Estimates, from a fitted model

For each compound: ML-estimated Young's modulus E [GPa]; ML-estimated thermal conductivity [W/m·K]; ML-estimated highest Γ-point phonon frequency [meV]
PrRu2SiC 210, 15, 88
Cs2Sb2Pd 20.8, 0.62, 29
Gd3Fe4Si4 163, 7.3, 48
ZrF2 106, 7.0, 59
Mn1.4Cr0.6N0.914 (Pbcn) 230, 11, 71